Surrogate-model predictions

| formula | functional | remark | result |
|---|---|---|---|
| Cu(111) on an YB12(100) substrate | ML-r2SCAN+rVV10 | - | work of separation per unit area 3.01 J m-2 |
| ScRh3(100) on a Pd4Se(001) substrate | ML-r2SCAN+rVV10 | - | work of separation per unit area 4.02 J m-2 |
| Pd2Si(10-10) on a monoclinic HfO2(11-1) substrate | ML-r2SCAN+rVV10 | this method failed a lab check: work of separation | work of separation per unit area 1.4 J m-2 |
| CoGe(100) on a Bi2O2S(021) substrate | ML-r2SCAN+rVV10 | this method failed a lab check: work of separation | work of separation per unit area 1 J m-2 |
| Ir(100) on a SrSnO3(010) substrate | ML-r2SCAN+rVV10 | this method failed a lab check: work of separation | work of separation per unit area 2.3 J m-2 |
| Cs2P3(001) on a KHoS2(0001) substrate | ML-r2SCAN+rVV10 | - | work of separation per unit area 0.58 J m-2 |
| ZnGa2Se4(100) on a WO3(001) substrate | ML-r2SCAN+rVV10 | - | work of separation per unit area 0.15 J m-2 |
| TaB(111) on a BaPd(010) substrate | ML-r2SCAN+rVV10 | - | work of separation per unit area 1.51 J m-2 |
| cubic La(110) on a NiF2(110) substrate | ML-r2SCAN+rVV10 | this method failed a lab check: work of separation | work of separation per unit area 1.11 J m-2 |
| La(111) on SrO(110) (rock salt structure) | ML-r2SCAN+rVV10 | this method failed a lab check: a work of adhesion's change between two substrates | interface separation energy 1.63 J m-2 |
| Rh(001) bonded to NiSi2(111) | ML-r2SCAN+rVV10 | this method has passed no lab check, and failed one on pairs that react | interface separation energy 4.68 J m-2 |
| Y(0001) bonded to Mg-terminated KMgF3(001) | ML-r2SCAN+rVV10 | this method failed a lab check: a work of adhesion's change between two substrates | interface separation energy 0.64 J m-2 |
| Li(100) on a triclinic HfZrO4(101) [baddeleyite (-101)] substrate | ML-r2SCAN+rVV10 | this method failed a lab check: work of separation | work of separation per unit area 1.6 J m-2 |
| Ag(110) on a NaHF2(11-20) substrate | ML-r2SCAN+rVV10 | this method failed a lab check: work of separation | work of separation per unit area 0.39 J m-2 |
| Bi2Ir2O7(100) on a Nb3Se4(10-10) substrate | ML-r2SCAN+rVV10 | - | work of separation per unit area 2.24 J m-2 |
| Be(10-10) on an Ir2Si(100) substrate | ML-r2SCAN+rVV10 | - | work of separation per unit area 5 J m-2 |
| HfIr3(100) on a Cs2TeBr6(100) substrate | ML-r2SCAN+rVV10 | this method failed a lab check: work of separation | work of separation per unit area 0.53 J m-2 |
| P-3m1 Ni2In3(01-11) on Cmcm Hf3AlN(010) | ML-r2SCAN+rVV10 | - | work of separation per unit area 3.3 J m-2 |
| WB(001) on a LiF(100) substrate | ML-r2SCAN+rVV10 | this method failed a lab check: work of separation | work of separation per unit area 0.26 J m-2 |
| I4/mmm Ba3In2O6(001) on Fm-3m CaS(100) | ML-r2SCAN+rVV10 | - | work of separation per unit area 1.26 J m-2 |
| AgGaS2(101) on a ScF3(110) substrate | ML-r2SCAN+rVV10 | - | work of separation per unit area 0.71 J m-2 |
| NiSb(10-10) on a KBiS2(11-20) substrate | ML-r2SCAN+rVV10 | this method failed a lab check: work of separation | work of separation per unit area 0.44 J m-2 |
| Zn(0001) bonded to La-terminated La2SiO5(010) | ML-r2SCAN+rVV10 | this method failed a lab check: a work of adhesion's change between two substrates | interface separation energy 0.78 J m-2 |
| TiC(100) on a TaAs2(20-1) substrate | ML-r2SCAN+rVV10 | - | work of separation per unit area 1.32 J m-2 |